Learned estimates of DFT results for possibly hypothetical materials (not first-principles results):

Task: estimate the ML-r2SCAN result for TbNiAl2 (Cmcm).
Answer: G-modulus 62 GPa

Task: estimate the ML-r2SCAN result for Ba3HfV2O9 (C2).
Answer: G-modulus 99 GPa

Task: estimate the ML-r2SCAN+rVV10 result for Ta9Zn3Co2N4 (C2/m).
Answer: G-modulus 117 GPa

Task: estimate the ML-r2SCAN+rVV10 result for SrZn4F5 (R-3m).
Answer: G-modulus 19 GPa

Q: What does ML-r2SCAN+D4 give for Ce2Te5 (Cmcm)?
A: The G-modulus is 24 GPa.

Q: What does ML-r2SCAN+U give for Fe4PdO2F9 (P2_1)?
A: The G-modulus is 38 GPa.

Q: What does ML-r2SCAN give for MoNi2Pt9 (P4/mmm)?
A: The G-modulus is 91 GPa.

Q: What does ML-r2SCAN+rVV10 give for BaCa2SbAs (P4mm)?
A: The G-modulus is 10 GPa.